Surrogate-model predictions

wurtzite AlN, Zn occupying one Al site adjacent to one As atom in place of a host Al atom by ML-estimated HSE06 -> Fermi-level-dependent binding energy at mid-gap 1.19 eV